Estimates, from a fitted model

For each compound: ML-estimated resistivity [μΩ-cm]; ML-estimated maximum zone-centre phonon frequency [cm⁻¹]; ML-estimated total thermal conductivity [W/(m K)]
Mg4Ir2O [Fd-3m]: 68 450 14
LiCu6: 3.13 340 240
NiB2: 25.1 860 50
Mn6Ge6Rh: 157 320 3.5
PrFe2Sn10: 113 190 7.4
SmCuPb: 65 170 2.8
In8As2O: 86 290 4.4
SiSnTe: 61 370 10
ErSb2 [Cmcm, No. 63]: 74 170 12
Rh1.08Ge0.92Al0.08: 88 350 10
Ni2MnSi: 33.7 300 27
ErPAu: 95 280 2.3
Mo4Pr2Al3As3: 149 380 7.0
Sr3Rh4Ge13: 127 250 7.6
SrMgPd: 21.0 230 36
ErPt2Au: 22.5 180 35